P21/m MoTe2(001) contact to I-42d ZnSnAs2(110) by ML-r2SCAN+rVV10 with HSE06 band edges (remark: this method failed a lab check) => hole barrier 0.32 eV